Machine-learning estimates, not calculations

Task: estimate the surrogate HSE06 result for the Hf_Al-Sb_Al complex in w-AlN.
Answer: charge-neutral pair binding energy 1.07 eV

Task: estimate the ML-estimated HSE06 result for the Si_Ga substitutional defect as a nearest neighbour of a single Ni atom replacing Ga in beta-Ga2O3 in C2/m.
Answer: binding energy (positive if they attract) (between neutral defects) 3.09 eV

Task: estimate the estimated HSE06 result for interstitial F next to interstitial Fe in orthorhombic Si2N2O (remark: shallow levels aren't counted).
Answer: ε(+1/0) − E_V 1.41 eV

Q: What does ML-estimated HSE06 give for arsenic on the oxygen site paired with a sodium atom occupying an aluminum site in α-Al2O3?
A: The stabilization energy of the pair in As_O(+2) + Na_Al(-1) → As_O–Na_Al(+1) is 4.18 eV.